Estimated by a model fitted to DFT

| formula | theory | remark | work of separation [J/m²] |
|---|---|---|---|
| P63/mmc MnAs(10-10) on Im-3m Fe(110) | ML-r2SCAN+rVV10 | - | 2.6 |
| cubic LaCd(110)/hexagonal CuScO2(10-10) interface | ML-r2SCAN+rVV10 | this method failed a lab check: work of separation | 1.5 |